# Values estimated by a neural network for possibly hypothetical materials (not first-principles results)

| Compound | Space group | Method | Result |
|---|---|---|---|
| triclinic CuGa2GeO6 | P1, No. 1 | ML-r2SCAN meta-GGA | hole effective mass 7.5 mₑ |
| tetragonal O4SiSn2 | I4_1/amd, No. 141 | ML-r2SCAN+rVV10 | hole effective mass 1.64 mₑ |
| KLuTe2 | R-3m | ML-r2SCAN+rVV10 | hole effective mass 0.48 mₑ |
| triclinic C2H8NNaO6P2 | P-1, No. 2 | ML-r2SCAN+rVV10 | hole effective mass 14.8 mₑ |
| monoclinic RbK3Cd2Sn2 intermetallic | Pm, No. 6 | ML-r2SCAN meta-GGA | hole effective mass 1.19 mₑ |
| monoclinic thallium copper hafnium sulfide TlCuHfS3 | P2_1/m, No. 11 | ML-r2SCAN, averaged at 300 K, over all directions | average hole effective mass 1.23 mₑ |
| monoclinic SbSe4U | C2/m, No. 12 | ML-r2SCAN meta-GGA | hole effective mass 0.97 mₑ |
| triclinic AlMoN12Sr4W2 | P-1, No. 2 | ML-r2SCAN+U | hole effective mass 5.2 mₑ |
| orthorhombic ClLaSe | Pca2_1, No. 29 | ML-r2SCAN+rVV10 | hole effective mass 0.95 mₑ |
| triclinic C15H12Cl2N2O2 | P-1, No. 2 | ML-r2SCAN+rVV10 | hole effective mass 8.6 mₑ |
| K6Mn3ZnIn3H23 | P21 | ML-r2SCAN meta-GGA | hole effective mass 14.2 mₑ |
| monoclinic AlLaO6ScY | Pc, No. 7 | ML-r2SCAN meta-GGA | hole effective mass 2.90 mₑ |
| monoclinic Br12Cd5I18Sn10 | Pc, No. 7 | ML-r2SCAN+rVV10 | hole effective mass 1.72 mₑ |
| rhombohedral BaBiSbTe | R3m, No. 160 | ML-r2SCAN+rVV10 | hole effective mass 0.41 mₑ |
| monoclinic cesium bismuth copper oxide Cs4BiCuO6 | C2, No. 5 | ML-r2SCAN meta-GGA | hole effective mass 8.4 mₑ |
| monoclinic Bi2H3I3O25Ra6Se | C2/c, No. 15 | ML-r2SCAN meta-GGA | hole effective mass 7.2 mₑ |